# ML estimates for known or invented materials (not calculations)

ML-r2SCAN+rVV10 run on Zn2HgTe3 (Cc) finished: stiffness coefficient c33 = 88 GPa
ML-DFT-r2SCAN run on tetragonal FeV4Ta5 (P4/mmm, tetragonal) finished: stiffness coefficient c33 = 279 GPa
ML-r2SCAN+rVV10 run on orthorhombic CdHgSe2 (Pna21, orthorhombic) finished: stiffness coefficient c33 = 79 GPa
ML-DFT-r2SCAN run on orthorhombic Ni4In2TlTh2Se2 (Cmc21, orthorhombic) finished: stiffness coefficient c33 = 133 GPa
ML-DFT-r2SCAN run on orthorhombic RuW2B2 (Immm, orthorhombic) finished: stiffness coefficient c33 = 558 GPa
ML-DFT-r2SCAN run on tetragonal Zn2WSi2 (I4/mmm, tetragonal) finished: stiffness coefficient c33 = 294 GPa
ML-r2SCAN+rVV10 run on monoclinic ZrBeTe3 (P21/m, monoclinic) finished: stiffness coefficient c33 = 59 GPa
ML-DFT-r2SCAN run on orthorhombic Tl2Se3 (Pbcm, orthorhombic) finished: stiffness coefficient c33 = 40 GPa
ML-DFT-r2SCAN run on tetragonal AuPd2Ir2CrZn6 (P4/mmm, tetragonal) finished: stiffness coefficient c33 = 193 GPa
ML-DFT-r2SCAN run on orthorhombic Ti3PtMgCa2Si2 (Amm2, orthorhombic) finished: stiffness coefficient c33 = 129 GPa
ML-r2SCAN+rVV10 run on rhombohedral AlRhCaBa (R3m, rhombohedral) finished: stiffness coefficient c33 = 30 GPa
ML-DFT-r2SCAN run on monoclinic MoZnO4 (C2/c, monoclinic) finished: stiffness coefficient c33 = 161 GPa
ML-r2SCAN+rVV10 run on Sr3Ge15Te2S16 (Fddd) finished: stiffness coefficient c33 = 57 GPa
ML-DFT-r2SCAN run on tetragonal ScCsO2 (I41/amd, tetragonal) finished: stiffness coefficient c33 = 121 GPa
ML-DFT-r2SCAN run on trigonal V3TiC2S2 (P3m1, trigonal) finished: stiffness coefficient c33 = 364 GPa
ML-DFT-r2SCAN run on VAlIrPt (Pmmm) finished: stiffness coefficient c33 = 356 GPa